F-43m AlAs(110) on P-3m1 Pd3P2S8(0001) by ML-r²SCAN+rVV10 (remark: this method failed a lab check) => work of separation 0.15 J/m²